# Output of a DFT surrogate

[ML-r2SCAN+rVV10] 56.1P2O5·30.8Al2O3·13.1SiO2 glass (remark: a learned potential made the glass): formation energy = -2.67 eV/atom
[ML-r2SCAN+U and HSE06] CoMgO2 (space group R-3m): static dielectric constant = 11.2
[ML-r2SCAN+rVV10] Sc4Ti2SiBr12(001) slab (space group P-1): ionization potential = 4.26 eV
[ML-DFT-HSE06] Ge10Sb19Te26Se45 glass (remark: a learned potential made the glass): predicted gap without tail states = 1.69 eV
[ML-HSE06 with spin–orbit coupling] interface of Ga0.4375In0.5625As with Ga0.3125In0.6875As, coherently strained to (110)-oriented InP (remark: this method failed a lab check): hole barrier from the first layer into the second = -0.06 eV
[ML-r2SCAN+rVV10] cubic CdTe (111)B grown on rhombohedral AgScO2 (01-12) (remark: this method failed a lab check): work of separation = 0.64 J/m²
[ML-r2SCAN+rVV10] Ag (110)/monolayer h-BN: unrelaxed work of separation = 0.39 J/m²
[ML-DFT-r2SCAN] ZnO (000-1) covered by AgZn: interface energy = 0.89 J/m²
[ML-DFT-r2SCAN] Rh5RuV6(10-1) slab (space group P2/m): adsorption energy of O by r2SCAN = -2.32 eV
[ML-r2SCAN+rVV10] bilayer of TaWTe4 (remark: this method failed a lab check): work of separation = 0.370 J/m²
[ML-r2SCAN+rVV10] B1 KI (100) grown on cubic BP (111)A, fit 3 (remark: this method failed a lab check): work of separation = 0.35 J/m²
[ML-DFT-r2SCAN] Bi2Ba7Te4(100) slab (space group P1): ionization potential = 3.73 eV
[ML-DFT-r2SCAN] Ga2AgLiSe4 (space group R-3): bulk modulus = 44.3 GPa
[ML-DFT-r2SCAN] GeTeO5 (space group P21/c) (remark: without LO-TO splitting): highest zone-center phonon = 889 cm-1
[ML-r2SCAN+U+rVV10] MnCa4F10(0001) slab (space group R-3m): ionization potential = 6.75 eV
[ML-DFT-r2SCAN] Ca8Mg3SiAg2Te14 (space group P21212), temperature: 300: mean lattice thermal conductivity with one isotope of each element at 300 K by the Boltzmann equation in r2SCAN = 0.58 W/(m K)